Surrogate-model predictions

SiGe, ordered as zinc blende (the real alloy is random), V_Ge vacancy next to interstitial sodium by surrogate HSE06 (remark: shallow levels aren't counted) -> 0/-1 level relative to the VBM 0.35 eV
zinc-blende ZnS, Al_Zn-Mo_Zn pair by surrogate HSE06 (remark: shallow levels aren't counted) -> E(+3/+2) − E_VBM 0.65 eV
SiC [F-43m], +3 state of Y in interstitial configuration, 3C by ML-estimated HSE06 -> migration enthalpy 2.92 eV
fluorite CeO2, 1NN complex of substitutional K on the Ce site with W occupying one Ce site by ML-HSE06 (remark: shallow levels aren't counted) -> +1/-1 ionization level above the VBM 1.02 eV